Machine-learning estimates, not calculations

Calculations on W substituting for Hf next to Nb substituting for Hf in monoclinic HfO$_2$ in No. 14 with ML-estimated HSE06 hybrid DFT (remark: shallow levels aren't counted) yield a double donor level (2+/1+) above E$_v$ of 3.3 eV.